# Output of a DFT surrogate for known or invented materials (not first-principles results)

At the ML-r2SCAN+rVV10 level, Cs3Pb2P5S18 [R3m] shows a mean electron mass of 1.3 m_e.